ML estimates for possibly hypothetical materials (not calculations):

Q: What does ML-r2SCAN give for Ru2Sc3Ge3 (Cmcm, No. 63)?
A: The resistivity ρ at 300 K is 77 μΩ·cm.

Q: What does ML-r2SCAN give for Ga3CuBa2Ge4 (P-4m2, No. 115)?
A: The resistivity ρ at 300 K is 29.4 μΩ·cm.

Q: What does ML-PBEsol give for Sc4GeS3 (P4/mmm, No. 123)?
A: The resistivity ρ at 300 K is 24.2 μΩ·cm.

Q: What does ML-r2SCAN give for Ag10Pd5Rh2Zr3 (P4/mmm, No. 123)?
A: The resistivity ρ at 300 K is 21.0 μΩ·cm.